Machine-learning estimates, not calculations

RbI(100) covered by TiPtGe(100) by ML-estimated r2SCAN+rVV10 → work per unit area to separate the interface into two free surfaces 0.58 J/m²
Fm-3m ScN(100) on P-3m1 Nd2O3(0001) by ML-estimated r2SCAN+rVV10 → work per unit area to separate the interface into two free surfaces 1.33 J/m²
Zr2Si(101) covered by HfB2(0001) by ML-estimated r2SCAN+rVV10 → work per unit area to separate the interface into two free surfaces 4.78 J/m²
Rh(111) covered by hexagonal C(0001) by ML-estimated r2SCAN+rVV10 → work per unit area to separate the interface into two free surfaces 0.7 J/m²
Be(0001)/SiC(11−20) (4H structure) stack by ML-estimated r2SCAN+rVV10 (remark: this method failed its lab check) → reversible work per unit area to separate the interface into two free surfaces 2.45 J/m²
CuGaSe2(103) covered by Pt2Si(112) by ML-estimated r2SCAN+rVV10 (remark: this method failed a lab check: work of separation) → work per unit area to separate the interface into two free surfaces 1.44 J/m²
Fm-3m Ag(111) on Fm-3m Li2O(111) by ML-estimated r2SCAN+rVV10 (remark: this method failed a lab check: work of separation) → work per unit area to separate the interface into two free surfaces 0.58 J/m²
P4/mmm CuAu(001) on Pm-3m KTaO3(110) by ML-estimated r2SCAN+rVV10 (remark: this method failed a lab check: work of separation) → work per unit area to separate the interface into two free surfaces 1.19 J/m²
SrSn(001) covered by ZrPtGe(101) by ML-estimated r2SCAN+rVV10 → work per unit area to separate the interface into two free surfaces 1.71 J/m²
CoGe(001) covered by YIr2(100) by ML-estimated r2SCAN+rVV10 → work per unit area to separate the interface into two free surfaces 3.58 J/m²
CuCl(111)A covered by MgTe(10-10) by ML-estimated r2SCAN+rVV10 → work per unit area to separate the interface into two free surfaces 0.58 J/m²
LiPd(10-10) covered by Hf(0001) by ML-estimated r2SCAN+rVV10 → work per unit area to separate the interface into two free surfaces 4.15 J/m²
InP(100) covered by BiSe2(100) by ML-estimated r2SCAN+rVV10 → work per unit area to separate the interface into two free surfaces 1.52 J/m²
Cd2GeAs4(001) covered by V6Si5(010) by ML-estimated r2SCAN+rVV10 (remark: this method failed a lab check: work of separation) → work per unit area to separate the interface into two free surfaces 2.07 J/m²
NaYS2(10-11) covered by NbAs(101) by ML-estimated r2SCAN+rVV10 (remark: this method failed a lab check: work of separation) → work per unit area to separate the interface into two free surfaces 1 J/m²
Co2Si(001) covered by Y5Ge3(10-10) by ML-estimated r2SCAN+rVV10 → work per unit area to separate the interface into two free surfaces 3.14 J/m²
Ta(110) covered by Ta2Se(001) by ML-estimated r2SCAN+rVV10 → work per unit area to separate the interface into two free surfaces 1.93 J/m²
KYS2(0001) covered by Ti2N(110) by ML-estimated r2SCAN+rVV10 (remark: this method failed a lab check: work of separation) → work per unit area to separate the interface into two free surfaces 1.05 J/m²
AuSn(0001) covered by IrGe(001) by ML-estimated r2SCAN+rVV10 → work per unit area to separate the interface into two free surfaces 2.18 J/m²
Sr2TiO4(001) covered by Ba2ZrO4(001) by ML-estimated r2SCAN+rVV10 → work per unit area to separate the interface into two free surfaces 0.68 J/m²
BaSnO3(110) covered by Co2MnSn(110) by ML-estimated r2SCAN+rVV10 (remark: this method failed a lab check: work of separation) → work per unit area to separate the interface into two free surfaces 2.22 J/m²
AlGaN2(010) [wurtzite (10-10)] covered by ThIr5(11-21) by ML-estimated r2SCAN+rVV10 (remark: this method failed a lab check: work of separation) → work per unit area to separate the interface into two free surfaces 3.02 J/m²
SiSe2(110) covered by Ba2ZrO4(001) by ML-estimated r2SCAN+rVV10 → work per unit area to separate the interface into two free surfaces 0.24 J/m²
Al(111) on Ta-ended TaB2(0001) (aluminium diboride structure) by ML-estimated r2SCAN+rVV10 (remark: this method has passed no lab check, and failed one on pairs that react) → reversible work per unit area to separate the interface into two free surfaces 4.1 J/m²
TiIr3(100) covered by ScAs(100) by ML-estimated r2SCAN+rVV10 → work per unit area to separate the interface into two free surfaces 3.98 J/m²
Si(100) covered by LuRh2(111) by ML-estimated r2SCAN+rVV10 (remark: this method failed a lab check: work of separation) → work per unit area to separate the interface into two free surfaces 3.94 J/m²
LuRh2(100) covered by Ti(0001) by ML-estimated r2SCAN+rVV10 → work per unit area to separate the interface into two free surfaces 4.68 J/m²
La2O2Te(103) covered by ZrB2(10-11) by ML-estimated r2SCAN+rVV10 (remark: this method failed a lab check: work of separation) → work per unit area to separate the interface into two free surfaces 1.7 J/m²
TlBr(110) covered by Ru(0001) by ML-estimated r2SCAN+rVV10 (remark: this method failed a lab check: work of separation) → work per unit area to separate the interface into two free surfaces 1.05 J/m²
Pt2Si(101) covered by Ni3C(01-12) by ML-estimated r2SCAN+rVV10 → work per unit area to separate the interface into two free surfaces 3.63 J/m²
P-3m1 Ta2C(01-11) on P6/mmm ScB2(0001) by ML-estimated r2SCAN+rVV10 → work per unit area to separate the interface into two free surfaces 5.35 J/m²
NbSe3(001) covered by NbAs(001) by ML-estimated r2SCAN+rVV10 → work per unit area to separate the interface into two free surfaces 3.51 J/m²